Formula  Symmetry  Theory  Remark  Estimated band gap [eV]
copper strontium tin selenide (SrCu₂SnSe₄)  No. 23  ML-HSE  -  0.94
CaZr₂TeO₈  No. 65  ML-DD-r2SCANH with spin-orbit coupling  -  4.94
Ta₂Si₂TeW₄O₂₄  No. 2  ML-HSE  -  3.38
MoOSe  No. 8  ML-G0W0 with spin-orbit coupling  -  1.25
Cs3RbMo2S8  Cmm2  ML-HSE  -  2.24
Ba8Mg16Te3S21  Cc  ML-HSE  -  3.08
La2MgHfO6  R-3  ML-GW (G0W0@r2SCAN)  -  7.04
MgGaInS₄ (magnesium gallium indium sulfide)  No. 82  ML-HSE  -  3.39
Hg₂HfO₃ (mercury hafnium oxide)  No. 36  ML-HSE  -  2.29
AgRhO₂ (silver rhodium oxide)  No. 166  ML-HSE  -  2.11
Y3AgGeS7  P63  ML-HSE  -  2.81
DyBO3  R-3c  ML-HSE  4f levels left out  6.89
Rb₃FeSnSi₃ (rubidium iron tin silicide)  No. 31  ML-HSE  -  0.95
Tl₂BiNpO₆ (thallium bismuth neptunium oxide)  No. 44  ML-HSE  -  2.04
Fe₂CrSbS₅  No. 11  ML-HSE06+D3  -  1.17
ZnAl₂Te₂Se₂  No. 5  ML-HSE  -  2.60
Ba₂Hg₂B₆PbO₁₃  No. 12  ML-HSE  -  3.04
Dy(OH)₂Br  No. 11  ML-HSE  4f levels left out  5.26
Sr3Al3N5  P-1  ML-GW (G0W0@HSE06)  -  3.99
C₁₆H₂₃NO₈  No. 1  ML-HSE  -  5.11
Tl2HgS4  I-4  ML-G0W0 with spin-orbit coupling  -  1.06
Al₄BiSb₃ (aluminum bismuth antimonide)  No. 121  ML-HSE  -  1.46
NiPt₄S₅ (nickel platinum sulfide)  No. 131  ML-HSE  -  1.43
Ba2As2Se7  Pnma  ML-HSE  -  1.58